Within ML-r2SCAN+rVV10, tetragonal Sr9Ca3As4P4 in I4/mmm, #139 is found to have an E_f of -1.3 eV/atom.
orthorhombic FeCo2Mo in Cmcm, #63 was studied in ML-DFT-r2SCAN, where its E_f equals 0.1 eV/atom.
Zr6AgAu2 in Fmmm was studied in ML-DFT-r2SCAN, where its E_f equals -0.3 eV/atom.
Within ML-r2SCAN0, monoclinic Al8OsSi7O28 in Cm, #8 is found to have an E_f of -3.1 eV/atom.
hexagonal W2Fe3Ir in P6_3/mmc, #194 was studied in ML-DFT-r2SCAN, where its E_f equals 0.0 eV/atom.
orthorhombic Er2Ni2Pb in Cmmm, #65 was studied in ML-DFT-r2SCAN, where its E_f equals -0.6 eV/atom.
Within ML-r2SCAN+rVV10, trigonal YPSe4 in P3, #143 is found to have an E_f of -0.9 eV/atom.
Within ML-DFT-r2SCAN, tetragonal Na2OCl in I-42d, #122 is found to have an E_f of -1.6 eV/atom.